A fitted model's guesses for possibly hypothetical materials (not first-principles results).

## β-(AlxGa1−x)2O3 (x = 0.375)–β-(AlxGa1−x)2O3 (x = 0.75) heterointerface on a (001) β-Ga2O3 substrate
an ML model of a dielectric-dependent hybrid with spin–orbit coupling results
remark: this method failed a lab check
electron barrier from the first layer into the second: 0.64 eV

## BaxSr1−xZrO3 (x = 0.5)–CaTiO3 heterointerface on a (001) BiScO3 substrate
an ML model of a dielectric-dependent hybrid with spin–orbit coupling results
remark: this method failed a lab check
electron barrier from the first layer into the second: -1.32 eV

## β-AlIn0.5Ga0.5O3/β-Al1.5Ga0.5O3 on β-Al0.25Ga1.75O3(010)
an ML model of a dielectric-dependent hybrid with spin–orbit coupling results
remark: this method failed a lab check
electron barrier from the first layer into the second: 1.51 eV

## β-(AlxIn1−x)2O3 (x = 0.75)–β-Ga2O3 heterointerface on a (−201) β-Al0.75Ga1.25O3 substrate
an ML model of a dielectric-dependent hybrid with spin–orbit coupling results
remark: this method failed a lab check
electron barrier from the first layer into the second: -0.95 eV

## AgNbO3–BaxCa1−xSnO3 (x = 0.5) heterointerface on a (001) Sr0.5Pb0.5TiO3 substrate
an ML model of a dielectric-dependent hybrid with spin–orbit coupling results
remark: this method failed a lab check
electron barrier from the first layer into the second: 0.75 eV

## β-AlIn0.5Ga0.5O3/β-Al1.5In0.5O3 on β-Al0.25Ga1.75O3(001)
an ML model of a dielectric-dependent hybrid with spin–orbit coupling results
remark: this method failed a lab check
electron barrier from the first layer into the second: 0.71 eV

## KTa0.5Sb0.5O3/Ba0.5Sr0.5TiO3 on LaAlO3(001)
an ML model of a dielectric-dependent hybrid with spin–orbit coupling results
remark: this method failed a lab check
electron barrier from the first layer into the second: -1.28 eV

## SrZrO3/K0.5Ag0.5NbO3 on LaSc0.5Lu0.5O3(001)
an ML model of a dielectric-dependent hybrid with spin–orbit coupling results
remark: this method failed a lab check
electron barrier from the first layer into the second: -2.43 eV

## Ba0.5Sr0.5Sn0.5Ti0.5O3–CaZrxSn1−xO3 (x = 0.75) heterointerface on a (001) Sr0.5Pb0.5Zr0.5Hf0.5O3 substrate
an ML model of a dielectric-dependent hybrid with spin–orbit coupling results
remark: this method failed a lab check
electron barrier from the first layer into the second: 1.13 eV

## β-(AlxGa1−x)2O3 (x = 0.125)–β-(InxGa1−x)2O3 (x = 0.25) heterointerface on a (010) β-Ga2O3 substrate
an ML model of a dielectric-dependent hybrid with spin–orbit coupling results
remark: this method failed a lab check
electron barrier from the first layer into the second: -0.75 eV

## BaTiO3–YScxIn1−xO3 (x = 0.25) heterointerface on a (001) PbZr0.5Ge0.5O3 substrate
an ML model of a dielectric-dependent hybrid with spin–orbit coupling results
remark: this method failed a lab check
electron barrier from the first layer into the second: 1.96 eV

## Sr0.5Pb0.5Ti0.75Ge0.25O3–SrTixGe1−xO3 (x = 0.25) heterointerface on a (001) KTa0.75Nb0.25O3 substrate
an ML model of a dielectric-dependent hybrid with spin–orbit coupling results
remark: this method failed a lab check
electron barrier from the first layer into the second: 0.36 eV

## Sr0.5Pb0.5Hf0.75Ge0.25O3/SrZr0.25Sn0.75O3 on CaZrO3(001)
an ML model of a dielectric-dependent hybrid with spin–orbit coupling results
remark: this method failed a lab check
electron barrier from the first layer into the second: 0.08 eV

## β-AlxIn1−xGaO3 (x = 0.75)–β-AlGaO3 heterointerface on a (−201) β-Al0.25Ga1.75O3 substrate
an ML model of a dielectric-dependent hybrid with spin–orbit coupling results
remark: this method failed a lab check
electron barrier from the first layer into the second: 0.33 eV

## SrZrO3/BiLuO3 on SrTiO3(001)
an ML model of a dielectric-dependent hybrid with spin–orbit coupling results
remark: this method failed a lab check
electron barrier from the first layer into the second: -0.81 eV

## β-Al0.25In0.25Ga1.5O3–β-(AlxGa1−x)2O3 (x = 0.625) heterointerface on a (001) β-Ga2O3 substrate
an ML model of a dielectric-dependent hybrid with spin–orbit coupling results
remark: this method failed a lab check
electron barrier from the first layer into the second: 1.08 eV

## β-(AlxGa1−x)2O3 (x = 0.375)–β-Al1.25In0.25Ga0.5O3 heterointerface on a (010) β-Al0.5Ga1.5O3 substrate
an ML model of a dielectric-dependent hybrid with spin–orbit coupling results
remark: this method failed a lab check
electron barrier from the first layer into the second: -0.07 eV

## SrxPb1−xGeO3 (x = 0.5)–LaAlO3 heterointerface on a (001) NdGaO3 substrate
an ML model of a dielectric-dependent hybrid with spin–orbit coupling results
remark: this method failed a lab check
electron barrier from the first layer into the second: 3.42 eV

## β-In0.25Ga1.75O3/β-Al0.25In0.25Ga1.5O3 on β-AlGaO3(010)
an ML model of a dielectric-dependent hybrid with spin–orbit coupling results
remark: this method failed a lab check
electron barrier from the first layer into the second: 0.24 eV

## β-(InxGa1−x)2O3 (x = 0.25)–β-(AlxGa1−x)2O3 (x = 0.25) heterointerface on a (001) β-AlGaO3 substrate
an ML model of a dielectric-dependent hybrid with spin–orbit coupling results
remark: this method failed a lab check
electron barrier from the first layer into the second: 0.87 eV

## PbZrO3–SrxPb1−xZrO3 (x = 0.5) heterointerface on a (001) NaNbO3 substrate
an ML model of a dielectric-dependent hybrid with spin–orbit coupling results
remark: this method failed a lab check
electron barrier from the first layer into the second: 0.89 eV

## BaTiO3–Sr0.5Pb0.5Sn0.5Ge0.5O3 heterointerface on a (001) Ba0.5Pb0.5Sn0.5Ti0.5O3 substrate
an ML model of a dielectric-dependent hybrid with spin–orbit coupling results
remark: this method failed a lab check
electron barrier from the first layer into the second: -0.53 eV

## Sr0.5Ca0.5SnO3/BaZr0.5Ti0.5O3 on K0.5Na0.5TaO3(001)
an ML model of a dielectric-dependent hybrid with spin–orbit coupling results
remark: this method failed a lab check
electron barrier from the first layer into the second: 0.02 eV

## β-(InxGa1−x)2O3 (x = 0.25)–β-(AlxGa1−x)2O3 (x = 0.25) heterointerface on a (−201) β-AlIn0.25Ga0.75O3 substrate
an ML model of a dielectric-dependent hybrid with spin–orbit coupling results
remark: this method failed a lab check
electron barrier from the first layer into the second: 0.53 eV

## SrZrO3–Ba0.5Pb0.5Zr0.75Ge0.25O3 heterointerface on a (001) SrTiO3 substrate
an ML model of a dielectric-dependent hybrid with spin–orbit coupling results
remark: this method failed a lab check
electron barrier from the first layer into the second: -0.66 eV

## β-(AlxGa1−x)2O3 (x = 0.25)–β-Al0.75In0.5Ga0.75O3 heterointerface on a (001) β-Al0.75In0.5Ga0.75O3 substrate
an ML model of a dielectric-dependent hybrid with spin–orbit coupling results
remark: this method failed a lab check
electron barrier from the first layer into the second: -0.20 eV

## LaGaO3/Ba0.5Pb0.5Hf0.75Ti0.25O3 on Ba0.5Pb0.5TiO3(001)
an ML model of a dielectric-dependent hybrid with spin–orbit coupling results
remark: this method failed a lab check
electron barrier from the first layer into the second: -1.24 eV

## β-(AlxGa1−x)2O3 (x = 0.625)–β-(AlxGa1−x)2O3 (x = 0.75) heterointerface on a (010) β-Ga2O3 substrate
an ML model of a dielectric-dependent hybrid with spin–orbit coupling results
remark: this method failed a lab check
electron barrier from the first layer into the second: 0.18 eV

## β-Al0.75In0.5Ga0.75O3–β-(AlxGa1−x)2O3 (x = 0.625) heterointerface on a (001) β-Al0.5In0.25Ga1.25O3 substrate
an ML model of a dielectric-dependent hybrid with spin–orbit coupling results
remark: this method failed a lab check
electron barrier from the first layer into the second: 0.97 eV

## β-(AlxGa1−x)2O3 (x = 0.625)–β-Al1.5In0.25Ga0.25O3 heterointerface on a (−201) β-Al0.5Ga1.5O3 substrate
an ML model of a dielectric-dependent hybrid with spin–orbit coupling results
remark: this method failed a lab check
electron barrier from the first layer into the second: -0.05 eV

## NaSbO3–NaTaxSb1−xO3 (x = 0.5) heterointerface on a (001) KTaO3 substrate
an ML model of a dielectric-dependent hybrid with spin–orbit coupling results
remark: this method failed a lab check
electron barrier from the first layer into the second: 2.05 eV

## β-Al1.25In0.25Ga0.5O3–β-Al0.5In0.25Ga1.25O3 heterointerface on a (010) β-Al1.25In0.5Ga0.25O3 substrate
an ML model of a dielectric-dependent hybrid with spin–orbit coupling results
remark: this method failed a lab check
electron barrier from the first layer into the second: -0.50 eV